Machine-learning estimates, not calculations

## Pm-3m BaMoO3(110) on Pm-3m ErMg(100)
ML-estimated r2SCAN+rVV10 results
W_sep: 2.86 J/m^2

## WTe2(001) (Pmn2_1)/Ca3VN3(001) (Cmcm) stack
ML-estimated r2SCAN+rVV10 results
remark: this method failed a lab check: work of separation
W_sep: 0.87 J/m^2

## TaN(100) (Fm-3m)/GeAsSe(001) (Pnna) stack
ML-estimated r2SCAN+rVV10 results
remark: this method failed a lab check: work of separation
W_sep: 1.06 J/m^2

## ZrGe(110) (Pnma)/FeB(001) (Pnma) stack
ML-estimated r2SCAN+rVV10 results
W_sep: 2.55 J/m^2

## TiGe2(010) (Fddd)/Fe2O3(0001) (R-3c) stack
ML-estimated r2SCAN+rVV10 results
remark: this method failed a lab check: work of separation
W_sep: 1.84 J/m^2

## CdSnAs2(110) (I-42d)/LaYO3(100) (Pnma) stack
ML-estimated r2SCAN+rVV10 results
W_sep: 1.2 J/m^2

## K(110) (Im-3m)/BiVO4(010) (C2/c) stack
ML-estimated r2SCAN+rVV10 results
remark: this method failed a lab check: work of separation
W_sep: 1.15 J/m^2

## Pb2O3(10-1) (P2_1/c)/InP(100) (F-43m) stack
ML-estimated r2SCAN+rVV10 results
W_sep: 2.01 J/m^2

## Cu2GeTe3(010) (Imm2)/Au(110) (Fm-3m) stack
ML-estimated r2SCAN+rVV10 results
W_sep: 1.12 J/m^2

## WB2(0001) (P6_3/mmc)/CaPtF6(11-20) (R-3) stack
ML-estimated r2SCAN+rVV10 results
remark: this method failed a lab check: work of separation
W_sep: 4.22 J/m^2

## CuInO2(01-12) (R-3m)/HfPdSn(110) (F-43m) stack
ML-estimated r2SCAN+rVV10 results
W_sep: 2.42 J/m^2

## Ti6Ge5(110) (Ibam)/AuSn(10-11) (P6_3/mmc) stack
ML-estimated r2SCAN+rVV10 results
W_sep: 2.18 J/m^2

## Ag3Sn(100) (Pmmn)/ErMg(111) (Pm-3m) stack
ML-estimated r2SCAN+rVV10 results
W_sep: 2.32 J/m^2

## Im-3m Fe(110) on I4/mcm SrS2(100)
ML-estimated r2SCAN+rVV10 results
remark: this method failed a lab check: work of separation
W_sep: 2.06 J/m^2

## VB(010) (Cmcm)/MgAg(100) (Pm-3m) stack
ML-estimated r2SCAN+rVV10 results
W_sep: 2.85 J/m^2

## Sn(110) (I4_1/amd)/Nb6C5(110) (C2/m) stack
ML-estimated r2SCAN+rVV10 results
W_sep: 2.43 J/m^2

## HfH2(112) (I4/mmm)/BaS3(001) (P-42_1m) stack
ML-estimated r2SCAN+rVV10 results
remark: this method failed a lab check: work of separation
W_sep: 2.37 J/m^2

## Ta2Se(001) (P4/nmm)/Cu2ZnSnS4(100) (I-4) stack
ML-estimated r2SCAN+rVV10 results
remark: this method failed a lab check: work of separation
W_sep: 0.24 J/m^2

## Ti3Al(0001) (P6_3/mmc)/Pd3Te2(021) (Cmcm) stack
ML-estimated r2SCAN+rVV10 results
W_sep: 3.51 J/m^2

## MnAl(001) (P4/mmm)/ZnAl2Se4(100) (I-4) stack
ML-estimated r2SCAN+rVV10 results
remark: this method failed a lab check: work of separation
W_sep: 1.29 J/m^2

## YGe(010) (Cmcm)/CsBr(110) (Pm-3m) stack
ML-estimated r2SCAN+rVV10 results
remark: this method failed a lab check: work of separation
W_sep: 0.48 J/m^2

## Sn(110) (I4_1/amd)/KAuO2(011) (Pmmm) stack
ML-estimated r2SCAN+rVV10 results
remark: this method failed a lab check: work of separation
W_sep: 0.62 J/m^2

## Mg2SiO4(100) (Pnma)/Sm2O2S(01-11) (P-3m1) stack
ML-estimated r2SCAN+rVV10 results
W_sep: 1.02 J/m^2

## ZrRh3(100) (Pm-3m)/BeO(0001)B (P6_3mc) stack
ML-estimated r2SCAN+rVV10 results
remark: this method failed a lab check: work of separation
W_sep: 1.51 J/m^2

## HfO2(010) (Pbca)/BaSnF6(10-10) (R-3) stack
ML-estimated r2SCAN+rVV10 results
W_sep: 1.55 J/m^2

## Co(111) (Fm-3m)/Cu(100) (Fm-3m) stack
ML-estimated r2SCAN+rVV10 results
W_sep: 3.56 J/m^2

## Pnma YScO3(100) on P42/m PdS(101)
ML-estimated r2SCAN+rVV10 results
W_sep: 1.18 J/m^2

## P63/mmc Ta2GaC(0001) on Pm-3n Nb3Te(110)
ML-estimated r2SCAN+rVV10 results
W_sep: 4.65 J/m^2

## HfW2(111) (Fd-3m)/LuMg(110) (Pm-3m) stack
ML-estimated r2SCAN+rVV10 results
W_sep: 3.84 J/m^2

## TaO2(100) (P4_2/mnm)/Cu2HgGeS4(103) (I-42m) stack
ML-estimated r2SCAN+rVV10 results
remark: this method failed a lab check: work of separation
W_sep: 0.92 J/m^2

## YSi(111) (Cmcm)/YOF(0001) (R-3m) stack
ML-estimated r2SCAN+rVV10 results
remark: this method failed a lab check: work of separation
W_sep: 0.69 J/m^2

## TaRu(110) (P4/mmm)/ZrSe2(0001) (P-3m1) stack
ML-estimated r2SCAN+rVV10 results
remark: this method failed a lab check: work of separation
W_sep: 1.6 J/m^2